Estimated by a model fitted to DFT

| Compound | Theory | Remark | W_sep [J/m²] |
|---|---|---|---|
| cubic LaS(100)/hexagonal BaAgP(10-10) stack | ML-estimated r²SCAN+rVV10 | this method failed a lab check: work of separation | 0.71 |
| Pb(111) bonded to Y2Si2O7(111) (thortveitite type) | ML-estimated r²SCAN+rVV10 | this method failed a lab check: a work of adhesion's change between two substrates | 0.46 |
| hexagonal MoC(10-10)/tetragonal KN3(112) stack | ML-estimated r²SCAN+rVV10 | this method failed a lab check: work of separation | 0.79 |
| orthorhombic NiSi(011)/tetragonal Ba2OTe(001) stack | ML-estimated r²SCAN+rVV10 | this method failed a lab check: work of separation | 0.92 |